At the ML-r²SCAN level, GaAlTeSe (space group P63mc, No. 186) shows a modulus of rigidity of 13.5 GPa. At the ML-r²SCAN level, AgGaCl4 (space group I-4, No. 82) shows a modulus of rigidity of 4.22 GPa. According to ML-r²SCAN, W3ReC4 (space group P-6m2, No. 187) has a modulus of rigidity of 249 GPa. At the ML-r2SCAN+rVV10 level, Pr2(CN2)3 (space group C2/m) shows a modulus of rigidity of 35.1 GPa.